Machine-learning estimates for materials that may not exist (not first-principles results):

Q: What does ML-r2SCAN+rVV10 give for Ba₂ScPaS₆ (#14) (remark: without LO-TO splitting)?
A: The top optical phonon is 401 cm⁻¹.

Task: estimate the ML-DFT (r2SCAN) result for Cr2MnAuN (Pmm2).
Answer: bulk modulus 140 GPa

Q: What does ML-DFT (r2SCAN) give for La₂MgGa₄In₃ (#115)?
A: The plasma frequency is 3.70 eV.

Task: estimate the ML-DD-RSH-CAM result for an As_{S} center in GaS (gallium(II) sulfide) (#194) (remark: further charges may be stable).
Answer: transition level above valence band (0/-1) 0.81 eV

Q: What does ML-hybrid DFT (HSE06) give for a-GeAsSbSeS (atomic ratio Ge:As:Sb:Se:S = 29:13:5:7:46) (remark: a learned potential made the glass)?
A: The estimated gap without tail states is 2.29 eV.

Q: What does ML-r2SCAN+rVV10 give for LiSi₂N₃ (#36)?
A: The energy of formation is -1.38 eV per atom.

Task: estimate the ML-DFT (r2SCAN) result for ZrGa2 on AlN(0001).
Answer: interface energy 2.09 J/m²

Q: What does ML-r2SCAN+U+rVV10 give for CaTiCrSnO₆ (#8)?
A: The shear modulus is 77 GPa.

Q: What does ML-r2SCAN+rVV10 with HSE06 band edges give for a Te_{Li} center in Li₈As₂Te (#71) (growth conditions most conducive to defect formation) (remark: further charges may be stable)?
A: The formation energy with Fermi level in mid gap is 2.48 eV.

Task: estimate the ML-r2SCAN+U result for Pb14MnFeO16 (Pmmm).
Answer: hole mass 5.3 m_e

Q: What does ML-r2SCAN+rVV10 with HSE06 band edges give for a Ba_{Rb} center in RbSrTaSe₄ (#11) (growth conditions most conducive to defect formation) (remark: further charges may be stable)?
A: The formation energy with Fermi level in mid gap is 0.25 eV.

Q: What does ML-hybrid DFT (HSE06) give for a-La–Al–Si–O (19 at.% La, 13.2 at.% Al, 6.6 at.% Si and 61.3 at.% O) (remark: a learned potential made the glass)?
A: The estimated gap with tail states is 5.36 eV.